Surrogate-model predictions

formula, symmetry, system, method, result
monoclinic ZrO2, -, Fe_i interstitial beside niobium on the zirconium site, ML-estimated HSE06, binding energy of the +4 complex -0.44 eV
wurtzite GaN, P63mc, Sb on Ga's site next to interstitial H, estimated HSE06, binding energy (attraction positive) for Sb_Ga(+2) + H_i(-1) → Sb_Ga–H_i(+1) 1.56 eV